Estimated by a model fitted to DFT

ML-r2SCAN+rVV10 run on RbLaO2 (10-14)/AgScSe2 (10-14) stack finished: work of separation per unit area = 1 J/m^2
ML-r2SCAN+rVV10 run on CrB4 (101)/VRh3 (100) stack finished: work of separation per unit area = 5.1 J/m^2
ML-r2SCAN+rVV10 run on Cu3Al (001)/TlInSe2 (110) stack (remark: this method failed a lab check: work of separation) finished: work of separation per unit area = 1.3 J/m^2
ML-r2SCAN+rVV10 run on C2/m NbAs2(10-1) on Fm-3m NaI(100) (remark: this method failed a lab check: work of separation) finished: work of separation per unit area = 0.3 J/m^2
ML-r2SCAN+rVV10 run on I-42d CuAlS2(110) on Fm-3m SnF3(100) finished: work of separation per unit area = 0.9 J/m^2
ML-r2SCAN+rVV10 run on RuB2 (110)/HfTe3 (001) stack finished: work of separation per unit area = 1 J/m^2
ML-r2SCAN+rVV10 run on LaOF (001)/Sr2Nb2O7 (010) stack finished: work of separation per unit area = 0.9 J/m^2
ML-r2SCAN+rVV10 run on Nb3Se4 (10-10)/TiTc (110) stack finished: work of separation per unit area = 2 J/m^2
ML-r2SCAN+rVV10 run on Pmmn Cu3Al(001) on R-3m PdCoO2(01-12) finished: work of separation per unit area = 2.2 J/m^2
ML-r2SCAN+rVV10 run on C2/c Ta6S(100) on Pm-3m YAg(110) finished: work of separation per unit area = 2.6 J/m^2
ML-r2SCAN+rVV10 run on P6/mmm VB2(10-12) on P-4m2 AlInAs2(001) [zincblende (100)] (remark: this method failed a lab check: work of separation) finished: work of separation per unit area = 2.3 J/m^2
ML-r2SCAN+rVV10 run on Rh (111)/NiSi2 (111) stack finished: work of separation per unit area = 4.5 J/m^2
ML-r2SCAN+rVV10 run on CoGa (110)/Ni2In3 (01-11) stack finished: work of separation per unit area = 2.3 J/m^2
ML-r2SCAN+rVV10 run on Pm-3m YB6(110) on Fd-3m ZnAl2S4(110) (remark: this method failed a lab check: work of separation) finished: work of separation per unit area = 1.2 J/m^2
ML-r2SCAN+rVV10 run on TaN (11-20) [P-62m]/PrHg (100) stack finished: work of separation per unit area = 3.1 J/m^2
ML-r2SCAN+rVV10 run on PtCoO2 (01-12)/BaZnO2 (01-12) stack (remark: this method failed a lab check: work of separation) finished: work of separation per unit area = 1.3 J/m^2
ML-r2SCAN+rVV10 run on Ag (111)/BiO2 (11-1) stack (remark: this method failed a lab check: work of separation) finished: work of separation per unit area = 1.3 J/m^2
ML-r2SCAN+rVV10 run on V2AlC (0001)/cubic C (110) stack (remark: this method failed a lab check: work of separation) finished: work of separation per unit area = 6.3 J/m^2
ML-r2SCAN+rVV10 run on Ta5Ge3 (110)/HoHg (111) stack finished: work of separation per unit area = 3.1 J/m^2
ML-r2SCAN+rVV10 run on Co2Al9 (101)/NiMnSb (111) stack finished: work of separation per unit area = 3 J/m^2
ML-r2SCAN+rVV10 run on ZnWO4 (010) (wolframite structure) covered by Tl (0001) (remark: this method failed a lab check: a work of adhesion's change between two substrates) finished: interface separation energy = 0.5 J/m^2
ML-r2SCAN+rVV10 run on Ti3AlC (110)/Co2B (110) stack finished: work of separation per unit area = 5 J/m^2
ML-r2SCAN+rVV10 run on Co2Al9 (101)/YGe3 (021) stack finished: work of separation per unit area = 2.4 J/m^2
ML-r2SCAN+rVV10 run on TiSe2 (0001)/GaPO4 (0001) stack (remark: this method failed a lab check: work of separation) finished: work of separation per unit area = 0.2 J/m^2